Neural-network predictions for known or invented materials (not simulated directly).

NaTe<sub>2</sub>OsCl<sub>13</sub> (Pm, #6); ML-r2SCAN+rVV10 and r2SCAN; strongest infrared line's intensity 548 km/mol
CuB5S8 (F-43m); ML-DFT (r2SCAN); strongest infrared line's intensity 3799 km/mol
BaCa2MgSe3S (P21/c); ML-r2SCAN+rVV10 and r2SCAN; strongest infrared line's intensity 350 km/mol
K<sub>3</sub>ZnSbF<sub>8</sub> (Pm-3m, #221); ML-DFT (r2SCAN); strongest infrared line's intensity 1722 km/mol
In<sub>3</sub>AgGe<sub>3</sub>Bi<sub>3</sub>Au<sub>3</sub>Se<sub>14</sub> (P-1, #2); ML-r2SCAN+rVV10 and r2SCAN; strongest infrared line's intensity 737 km/mol
CaTiF<sub>5</sub> (C2/c, #15); ML-r2SCAN+U and HSE06; strongest infrared line's intensity 810 km/mol
K<sub>14</sub>LaP<sub>23</sub> (Cmmm, #65); ML-r2SCAN+rVV10 and r2SCAN; strongest infrared line's intensity 825 km/mol
SrAgP<sub>3</sub>O<sub>9</sub> (P-1, #2); ML-DFT (r2SCAN); strongest infrared line's intensity 1595 km/mol
Ba5V5O14 (P-3m1); ML-r2SCAN and HSE06; strongest infrared line's intensity 6030 km/mol
Sr<sub>2</sub>LuBiO<sub>6</sub> (P2<sub>1</sub>/m, #11); ML-DFT (r2SCAN); strongest infrared line's intensity 1034 km/mol
YMg4Zn2Cr2Bi9O24 (P1); ML-r2SCAN and HSE06; strongest infrared line's intensity 2584 km/mol
Ag(PF<sub>6</sub>)<sub>2</sub> (P-1, #2); ML-r2SCAN+rVV10 and HSE06; strongest infrared line's intensity 1143 km/mol
CsCdAuS2 (Pcca); ML-r2SCAN+rVV10 and r2SCAN; strongest infrared line's intensity 226 km/mol
ZrGeSSe<sub>3</sub> (Cmc2<sub>1</sub>, #36); ML-r2SCAN+rVV10 and r2SCAN; strongest infrared line's intensity 338 km/mol
LaSbO4 (P21/c); ML-DFT (r2SCAN); strongest infrared line's intensity 668 km/mol
BiSnSe<sub>3</sub> (P-31m, #162); ML-r2SCAN+rVV10 and r2SCAN; strongest infrared line's intensity 784 km/mol